Rough figures, taken from calculations and perturbed at random

Calculations on a Sr–Ta defect pair (Sr(Hf)–Ta(Hf)) in monoclinic hafnium oxide with approximate HSE06 yield a charge-state transition level (0/−1) referenced to the VBM of 0.67 eV.